Machine-learning estimates for known or invented materials

- P63mc GaN(11-20) on P-1 Ca2V2O7(101), fit 3: ML-r2SCAN+rVV10 with HSE06 band edges valence-band offset (film minus the substrate) 1.84 eV